Approximate values from a learned model (not calculations).

monoclinic C₉H₁₃NO₆ (#4)
functional: ML-r²SCAN, quasi-harmonic to first order
average linear CTE at room temperature (r2SCAN): 22.5 ×10⁻⁶ K⁻¹